Task: estimate the ML-DFT-r2SCAN result for Lu3Co2Al3 (Cmcm, orthorhombic).
Answer: compression modulus 85 GPa

Q: What does ML-r2SCAN+U give for CaInO (Cm, monoclinic)?
A: The compression modulus is 55 GPa.

Q: What does ML-DFT-r2SCAN give for Ga3RhO6 (P-3m1, trigonal)?
A: The compression modulus is 181 GPa.

Task: estimate the ML-DFT-r2SCAN result for Ti6InGaRu8 (P21/m).
Answer: compression modulus 226 GPa